(11-20) rhombohedral Pd2Sc2Se3 surface (R-3m, no. 166), from the bulk band edges; ML-r2SCAN+rVV10; ionization energy: 4.49 eV